Every entry in this file is a machine-learned estimate of what the listed functional would return, not a calculated or measured result. Some random noise has been added.

System: a defect pair of a Cu substitutional on Ti and a Si substitutional on O in rutile TiO$_2$; functional: ML-hybrid DFT (HSE06); complex binding energy (positive = bound) for neutral pair from neutral constituents: 3.3 eV.
The ML-hybrid DFT (HSE06) result for the E_bind (> 0 is attractive) for neutral defects of interstitial O next to interstitial Pt in zinc-blende GaSb (F-43m) is 0.7 eV.
Modelling a pair made of a N-on-O substitution and a vanadium-on-Al substitution in rhombohedral perovskite lanthanum aluminate with ML-hybrid DFT (HSE06), one finds that the association energy for neutral defects (energy released on pairing) is 4.48 eV.
For a system consisting of hydrogen at the oxygen position neighboring a vanadium interstitial in baddeleyite (ZrO₂), the ML-hybrid DFT (HSE06) E_bind (positive if bound) for neutral pair from neutral constituents is 1.5 eV.
For the (H_{C}–Pt_{i}) defect complex in 4H-CSi, ML-hybrid DFT (HSE06) gives the pairing energy for neutral pair from neutral constituents (> 0 is attractive) as 7.14 eV.
Question: For the V_Ga–Hf_i pair in zincblende gallium(III) antimonide (F-43m), what is the binding energy of the complex (neutral defects, isolated defects minus complex) in ML-hybrid DFT (HSE06)? Answer: 2.4 eV.
Using ML-hybrid DFT (HSE06), we find that the complex binding energy (neutral pair from neutral constituents, > 0 is attractive) for Ni in an interstitial position paired with a Pd dopant on an Al site (Ni_i–Pd_Al) in aluminum nitride (AlN) is 3.0 eV.
For reference, the ML-hybrid DFT (HSE06) Eb for neutral defects (positive if bound) for the Au–O complex (Au_Si–O_N) in β-silicon nitride (P63/m, #176) is 5.9 eV.
